Surrogate-model predictions

1. 3C-SiC, complex of substitutional P on the C sublattice and Sb substituting for C: surrogate HSE06 binding energy of the pair in charge state +2 -0.6 eV
2. alpha-quartz SiO2, interstitial Cu next to interstitial Li: surrogate HSE06 binding energy evaluated at the valence band's top -1.48 eV
3. monoclinic HfO2 [P21/c], nearest-neighbor pair of interstitial cobalt and zirconium at a hafnium site: ML-HSE06 energy released by the reaction Zr_Hf(0) + Co_i(-1) → Zr_Hf–Co_i(-1) 0.19 eV
4. hexagonal GaN, nearest-neighbor pair of a Mn_i interstitial and Li at a Ga site: ML-predicted HSE06 binding energy (positive if they attract) (Li_Ga(-2) + Mn_i(+1) → Li_Ga–Mn_i(-1)) 2.27 eV
5. Hf0.5Zr0.5O2 in hafnia's polar orthorhombic form, with Hf and Zr in alternate (001) planes, Ti_Hf substitution beside a magnesium atom occupying a zirconium site: ML-estimated HSE06 complex binding energy with E_F at mid-gap 0.2 eV
6. monoclinic Ga2O3, nearest-neighbor pair of Nb replacing a Ga atom and a Hf_Ga substitution: ML-predicted HSE06 association energy for Hf_Ga(+1) + Nb_Ga(+1) → Hf_Ga–Nb_Ga(+2) -0.28 eV